Surrogate-model predictions

Q: What does ML-HSE06 hybrid DFT give for an interstitial vanadium atom adjacent to a C substitutional in diamond cubic Si (Fd-3m, no. 227) (remark: shallow levels aren't counted)?
A: The (2+/1+) charge transition level below the CBM is 0.82 eV.

Task: estimate the ML-HSE06 hybrid DFT result for Lu on Si's site next to a vacancy of Si in zinc-blende SiGe (F-43m) (an ordered alloy).
Answer: E_bind (neutral pair from neutral constituents, energy cost of separating the pair) 1.08 eV

Q: What does ML-estimated r2SCAN meta-GGA give for I migration by the interstitial mechanism in Ga2O3 (C2/m) (β-phase, charge +1)?
A: The migration barrier is 0.31 eV.

Q: What does ML-predicted HSE06 hybrid DFT give for Fe on B's site next to Ni on B's site in BN (F-43m) (remark: shallow levels aren't counted)?
A: The (1-/2-) charge transition level above the VBM is 4.41 eV.

Q: What does ML-HSE06 hybrid DFT give for the Fe–Cl complex (Fe_i–Cl_O) in zincite (ZnO)?
A: The E_bind (Cl_O• + Fe_i× ⇌ (Cl_O-Fe_i)•, energy cost of separating the pair) is -0.14 eV.

Task: estimate the ML-estimated HSE06 hybrid DFT result for Fe on Si's site next to interstitial H in HfSiO4 (I41/amd).
Answer: E_bind (Fe_Si′′ + H_i′ ⇌ (Fe_Si-H_i)′′′, energy cost of separating the pair) -0.24 eV

Task: estimate the ML-r2SCAN meta-GGA result for Mo_i migration in zinc blende ZnTe (1+ charge state).
Answer: migration barrier 1 eV

Task: estimate the ML-r2SCAN meta-GGA result for Ga_i migration in zircon-type ZrSiO4 (3+ charge state).
Answer: migration barrier 0.3 eV

Q: What does ML-predicted HSE06 hybrid DFT give for Ca on Ga's site next to interstitial Na in zinc-blende GaSb (F-43m)?
A: The E_bind (Ca_Ga′ + Na_i• ⇌ (Ca_Ga-Na_i)×, energy cost of separating the pair) is 0.39 eV.

Task: estimate the ML-estimated HSE06 hybrid DFT result for Se on O's site next to interstitial C in rhombohedral LaAlO3 (R-3c) (remark: shallow levels aren't counted).
Answer: (4+/1+) charge transition level below the CBM 2.91 eV

Task: estimate the estimated HSE06 hybrid DFT result for In on Hf's site next to Nb on Hf's site in monoclinic HfO2 (P21/c).
Answer: E_bind (In_Hf′ + Nb_Hf× ⇌ (In_Hf-Nb_Hf)′, energy cost of separating the pair) 0.07 eV

Q: What does surrogate HSE06 hybrid DFT give for P on O's site next to interstitial Fe in InGaZnO4 (P2/m) (an ordered alloy) (remark: shallow levels aren't counted)?
A: The (1+/0) charge transition level above the VBM is 2.35 eV.

Task: estimate the surrogate HSE06 hybrid DFT result for the vacancy–Mg complex (Va_Ga–Mg_Ga) in hexagonal GaN (remark: shallow levels aren't counted).
Answer: (1-/2-) charge transition level above the VBM 1.76 eV

Task: estimate the ML-HSE06 hybrid DFT result for the F–B complex (F_O–B_Y) in bixbyite Y2O3 (remark: shallow levels aren't counted).
Answer: (2+/1+) charge transition level above the VBM 0.71 eV

Task: estimate the surrogate HSE06 hybrid DFT result for Be on In's site next to Sc on In's site in bixbyite In2O3 (Ia-3).
Answer: E_bind (neutral pair from neutral constituents, energy cost of separating the pair) 0.18 eV

Q: What does ML-predicted HSE06 hybrid DFT give for Ca on Zr's site next to La on Zr's site in HfZrO4 (Pc) (an ordered alloy) (remark: shallow levels aren't counted)?
A: The (2+/1+) charge transition level below the CBM is 5.2 eV.

Q: What does surrogate HSE06 hybrid DFT give for the W–B complex (W_Zr–B_Zr) in m-ZrO2 (remark: shallow levels aren't counted)?
A: The (1+/0) charge transition level above the VBM is 3.31 eV.

Q: What does estimated HSE06 hybrid DFT give for the Cr–F complex (Cr_i–F_O) in hexagonal La2O3 (P-3m1, no. 164)?
A: The E_bind (F_O• + Cr_i•••• ⇌ (F_O-Cr_i)•••••, energy cost of separating the pair) is -0.45 eV.

Q: What does ML-estimated HSE06 hybrid DFT give for the P–Ca complex (P_Mg–Ca_Mg) in periclase (MgO)?
A: The E_bind (Fermi energy at the conduction band edge, energy cost of separating the pair) is 0.58 eV.

Task: estimate the ML-predicted HSE06 hybrid DFT result for the Se–Fe complex (Se_O–Fe_Al) in α-Al2O3 (R-3c, no. 167) (remark: shallow levels aren't counted).
Answer: (3+/2+) charge transition level above the VBM 0.69 eV

Q: What does ML-predicted HSE06 hybrid DFT give for the N–Be complex (N_i–Be_Si) in β-SiC (remark: shallow levels aren't counted)?
A: The (1+/0) charge transition level below the CBM is 1.48 eV.

Task: estimate the estimated HSE06 hybrid DFT result for the Mg–Ge complex (Mg_Sn–Ge_Sn) in rutile SnO2 (remark: shallow levels aren't counted).
Answer: (2+/1+) charge transition level above the VBM 0.08 eV

Task: estimate the ML-estimated r2SCAN meta-GGA result for F_i migration in rock salt TiC.
Answer: migration barrier 2.72 eV

Q: What does estimated HSE06 hybrid DFT give for Ca_i migration in rutile GeO2 (2+ charge state)?
A: The migration barrier is 0.43 eV.